# ML estimates for possibly hypothetical materials (not first-principles results)

ML-DFT (r2SCAN) predicts that the (20-21) face of PdCuIn2 (P63/mmc, No. 194) has a WF of 4.29 eV. ML-DFT (r2SCAN) predicts that the (201) surface of La3B2 (P4/mbm) has a WF of 2.66 eV. ML-DFT (r2SCAN) predicts that the (0001) face of Ti2AgC (R-3m, No. 166) has a WF of 3.73 eV. ML-DFT (r2SCAN) gives the (101) face of Ta6Nb3Pt (P21/m, No. 11) a WF of 3.99 eV.